Rough figures, taken from calculations and perturbed at random

[approximate hybrid DFT (HSE06)] gallium oxide (Ga2O3) [C2/m, #12], interstitial vanadium diffusion, β-phase, +3 charge state, unpaired electrons: 2 (remark: In r2SCAN a form with the displaced host atom further from the guest, or the host further rearranged, lies up to 0.2 eV below the lowest compact form): energy barrier for migration along [0 0 1] = 0.34 eV
[approximate r2SCAN] LaAlO3 [R-3c], Ti_i with charge +2, rhombohedral (remark: At the highest saddle the closed shell isn't the lowest electronic state; If the spin changes on the way, to 2 unpaired electrons, the barrier in r2SCAN could be as low as 0.64 eV; If the spin changes on the way, to 2 unpaired electrons, the barrier in HSE06 could be as low as 0.59 eV): activation energy for migration (along [1 2 -1]) = 1.48 eV
[approximate HSE06] GaN, Ga-site Si with an adjacent Ga vacancy, q = -2, wurtzite: energy barrier for diffusion (excluding formation) (within the (0 0 1) plane) = 3.5 eV
[approximate r2SCAN] wurtzite AlN, Hf on Al moving with a neighbouring V_Al carrying total charge -2: rate-limiting migration barrier (in all three dimensions) = 2.89 eV